A fitted model's guesses for real and hypothetical materials:

With ML-r2SCAN with HSE06's shift, we obtain for amorphous Zr45Pb33Hf11Al11 oxide (remark: a learned potential made the glass; this method failed a lab check) an estimated Tauc gap of 3.60 eV.
Calculations on Ti2PSe2 (P63/mmc) with ML-r2SCAN yield an estimated band gap of 0.00 eV.
Calculations on monoclinic BaCa2NiF8 (P2/m) with ML-HSE06 yield an estimated band gap of 6.52 eV.
Calculations on Cu3Au (111)/LiYF4 (112) with ML-r2SCAN+rVV10 with HSE06 band edges yield a Φ_Bn of 4.36 eV.
With ML-HSE06 with spin–orbit coupling, we obtain for GaSb/GaAs on InP(001) (remark: this method failed a lab check) a barrier height for holes going from GaSb to GaAs of 0.67 eV.
With an ML model of a dielectric-dependent hybrid with spin–orbit coupling, we obtain for β-Al0.25In0.5Ga1.25O3/β-Al1.25In0.5Ga0.25O3 on β-Ga2O3(001) (remark: this method failed a lab check) a barrier height for holes going from β-Al0.25In0.5Ga1.25O3 to β-Al1.25In0.5Ga0.25O3 of 0.31 eV.
With ML-r2SCAN+rVV10, we obtain for monolayer h-BN on a NiSi2 (110) electrode an unrelaxed separation energy per unit area of 0.32 J m⁻².
Calculations on a (001)-oriented tetragonal Sc10Al2Cr2Te7 surface (P-42m) with ML-r2SCAN+rVV10 yield an electron work function of 3.84 eV.